Approximate values from a learned model (not simulated directly)

When amorphous Ta44Zr33Ba23 oxide is calculated with ML-r2SCAN+rVV10 (remark: a learned potential made the glass), the E is 82 GPa.
When bilayer CoTe is calculated with ML-r2SCAN+rVV10 (remark: this method failed a lab check), the work of adhesion is 0.368 J m-2.